This document contains no calculations or measurements, only machine-learned estimates of what each named method would give. Some random noise has been added.

For a system consisting of the complex formed when the Pd_i defect joins a vacancy with two Al on neighbouring lattice sites in Ge, the ML-estimated HSE06 capture energy (drop in energy on adding one neutral interstitial to the neutral cluster) is 3.2 eV.
The ML-estimated HSE06 functional places the neutral binding energy (referenced to the two isolated neutral defects, positive if pairing is favoured) for Cu2O (Pn-3m) containing interstitial Cu and Si occupying one O site as nearest neighbours at 1.9 eV.
If ML-estimated HSE06 is used for B at an interstitial site in the first coordination shell of the Sb-on-S substitution in WS2 (P63/mmc), the resulting pair binding energy (energy of the isolated neutral defects minus that of the neutral pair) is about 1.6 eV.
ML-estimated HSE06 | the nearest-neighbour configuration of interstitial Cu and the Ni_Mo substitutional defect in bulk 2H-MoS2 | neutral-pair binding energy (positive when the pair is more stable than its separate neutral parts) | 1.47 eV
The ML-estimated r2SCAN+rVV10 value of the relaxed work of separation (impurity left on the energetically preferred surface) for an interface holding 2.5e14 Cl atoms per square centimetre between Ti(0001) and Bi2O3(-101) (bismite structure) (remark: this method failed a lab check: a work of adhesion's change between two substrates) is 4.20 J/m2.
Property: pair stabilization energy (energy saved by combining two neutral defects into a neutral complex); system: an extra B atom between lattice sites adjacent to F occupying one P site in GaP; ML-estimated HSE06 value: 3.33 eV.
The predicted pair binding energy (energy of the isolated neutral defects minus that of the neutral pair) for the first-neighbour pair formed by the Br_Ge substitutional defect and the Be-on-Ge substitution in SiGe (F-43m), using ML-estimated HSE06, is about 1.8 eV.
ML-estimated HSE06 predicts the pair stabilization energy (energy saved by combining two neutral defects into a neutral complex) for the first-neighbour pair formed by the Ta-on-Al substitution and interstitial H in LaAlO3 (R-3c) to be 1.3 eV.
Method: ML-estimated HSE06; property: defect binding energy (pair and separate parts all uncharged, positive means bound); structure: one N atom in an interstitial position next to the Ag_i defect in C (Fd-3m); value: 5.37 eV.
Note on the Na interstitial at the junction of Lu and Si(001) (remark: an idealized interface): segregation energy (dopant energy at the best interface site minus that inside the semiconductor) with ML-estimated r2SCAN is about -1.7 eV.
